These calculated values have been blurred a little, so none is exact.

Approximate PBE0 predicts the E(-1/-3) - E_VBM for a complex of substitutional germanium on the silicon site and substitutional titanium on the silicon site (GeSi–TiSi) in β-trisilicon tetranitride (P6₃/m) (remark: Ge_Si–Ti_Si(-3) has rearranged away from the named sites; some electrons of Ge_Si–Ti_Si(-3) may be the host's own) to be 5.4 eV.
The E(-1/-3) - E_VBM for Ca on Zr's site next to interstitial F in monoclinic ZrO2 (P21/c) (remark: Ca_Zr–F_i(-1) can rearrange into a lower defect; the host may rearrange around Ca_Zr–F_i(-1); Ca_Zr–F_i can rearrange into a lower defect), according to approximate r²SCAN, is about 1.3 eV.
Here the E(+1/0) - E_VBM for B on Si's site next to a vacancy of O in Si2N2O (Cmc21) is given by approximate PBE0 as 2.57 eV.
Within the approximate PBE0 approximation, the E(-1/-2) - E_VBM for substitutional hafnium on the aluminum site (HfAl) in sapphire (aluminum(III) oxide) (remark: some electrons of Hf_Al(-2) may be the host's own) takes the value 8.53 eV.
Here the E(+2/+1) - E_VBM for a complex of a substitutional bismuth dopant and the vacancy (BiSi–VSi) in elemental silicon (remark: at or just beyond a band edge in HSE06) is given by approximate r²SCAN as about -0.1 eV.
With exchange and correlation described by approximate HSE06, the E(+4/+2) - E_VBM for O on N's site next to a vacancy of N in wurtzite AlN (P63mc) (remark: O_N–v_N(+4) may not be converged) is about 0.2 eV.
Evaluating the E(+5/+3) - E_VBM for N on O's site next to W on Hf's site in HfZrO4 (Pc, an ordered alloy) (remark: N_O–W_Hf(+5) may not be converged; a level of N_O–W_Hf may be missing) with approximate r²SCAN gives about 0.78 eV.
Approximate PBE0 puts the E(-5/-6) - E_VBM for a complex of substitutional magnesium on the hafnium site and substitutional tungsten on the hafnium site (MgHf–WHf) in hafnium zirconate (Pc, ordered alloy structure) (remark: some electrons of Mg_Hf–W_Hf(-5) may be the host's own; Mg_Hf–W_Hf(-5) may not be converged; some electrons of Mg_Hf–W_Hf(-6) may be the host's own; Mg_Hf–W_Hf(-6) may not be converged) at about 5.9 eV.
Here the E(-2/-3) - E_VBM for a complex of substitutional carbon on the nitrogen site and the aluminum vacancy (CN–VAl) in aluminium nitride (remark: C_N–v_Al can rearrange into a lower defect) is given by approximate PBE0 as about 3.3 eV.
With exchange and correlation described by approximate HSE06, the E(0/-1) - E_VBM for As on Si's site next to a vacancy of Si in alpha-quartz SiO2 (P3221) (remark: As_Si–v_Si(-1) has rearranged away from the named sites; the host may rearrange around As_Si–v_Si(-1)) is 2.85 eV.
